Within ML-DFT (r2SCAN), Sc$_2$P$_3$Cu$_4$ in No. 12 is found to have a permittivity at 633 nm (ε1) of 8.6.